Learned estimates of DFT results for known or invented materials.

According to ML-r2SCAN+rVV10, glassy 75.3SiO2-13.5Al2O3-4.1P2O5-7.1MgO (mol%) (remark: a learned potential made the glass) has a ΔE_f of -3.0 eV/atom.

According to ML-r2SCAN+rVV10, glassy Co4C93N3 (ρ = 3.057 g/cm³) (remark: a learned potential made the glass) has a ΔE_f of 0.6 eV/atom.

At the ML-r2SCAN+rVV10 level, glassy Hf50B33N17 (ρ = 2.970 g/cm³) (remark: a learned potential made the glass) shows a ΔE_f of -0.6 eV/atom.

At the ML-r2SCAN+rVV10 level, amorphous Zr47N38Al15 oxide (remark: a learned potential made the glass) shows a ΔE_f of -2.8 eV/atom.

According to ML-DFT (r2SCAN), melt-quenched amorphous W79Nb21 (remark: a learned potential made the glass) has a ΔE_f of 0.4 eV/atom.

According to ML-r2SCAN+rVV10, glassy 68La2O3-32Nb2O5 (mol%) (remark: a learned potential made the glass) has a ΔE_f of -3.5 eV/atom.

At the ML-r2SCAN+rVV10 level, amorphous Ti50Hf29Cu21 oxide (remark: a learned potential made the glass) shows a ΔE_f of -3.1 eV/atom.

According to ML-r2SCAN+rVV10, glassy 69SiO2·31HfO2 (remark: a learned potential made the glass) has a ΔE_f of -3.2 eV/atom.